Estimates for ideal, clean interfaces

At the ML-predicted r2SCAN+rVV10 level, P63/mmc Nb2AlC(0001) on I4/mmm Pa(110) shows a work of separation of 4.22 J/m².
According to ML-predicted r2SCAN+rVV10, a Pnma BaH$_2$(100)/Pm$\bar{3}$m KZnF$_3$(100) stack has a work of separation of 1.65 J/m².
At the ML-predicted r2SCAN+rVV10 level, Ce(001) on a SrMoO$_3$(110) (cubic perovskite type) substrate (remark: this method has passed no lab check, and failed one on pairs that react) shows a work of separation of 2.89 J/m².
According to ML-predicted r2SCAN+rVV10, a Pnma PdGe(011)/R$\bar{3}$m KErTe$_2$(11$\bar{2}$0) stack (remark: this method failed a lab check: work of separation) has a work of separation of 0.88 J/m².
At the ML-predicted r2SCAN+rVV10 level, a Pm$\bar{3}$m FeRh(100)/Cmcm CaAg(111) stack shows a work of separation of 2.69 J/m².
According to ML-predicted r2SCAN+rVV10, a P4$_2$/mnm Ti$_2$N(110)/I$\bar{4}$2d CuBS$_2$(101) stack (remark: this method failed a lab check: work of separation) has a work of separation of 3.31 J/m².
According to ML-predicted r2SCAN+rVV10, a Fm$\bar{3}$m Ni(111)/I4/mcm Nb$_5$Si$_3$(101) stack has a work of separation of 4.08 J/m².
At the ML-predicted r2SCAN+rVV10 level, an I4/mcm Ta$_2$B(211)/Fm$\bar{3}$m MgO(100) stack (remark: this method failed a lab check: work of separation) shows a work of separation of 0.93 J/m².
According to ML-predicted r2SCAN+rVV10, a P$\bar{3}$m1 PtSe$_2$(0001)/I4/mcm Ta$_2$B(101) stack has a work of separation of 2.21 J/m².
At the ML-predicted r2SCAN+rVV10 level, Fm-3m Rh(100) on I4/mmm Bi2O2Se(112) (remark: this method failed a lab check: work of separation) shows a work of separation of 2.14 J/m².
According to ML-predicted r2SCAN+rVV10, a Pnma TiB(210)/Fm$\bar{3}$m AgCl(100) stack (remark: this method failed a lab check: work of separation) has a work of separation of 1.64 J/m².
According to ML-predicted r2SCAN+rVV10, a Fm$\bar{3}$m HfB$_{12}$(111)/Fm$\bar{3}$m PbSe(111) stack (remark: this method failed a lab check: work of separation) has a work of separation of 0.68 J/m².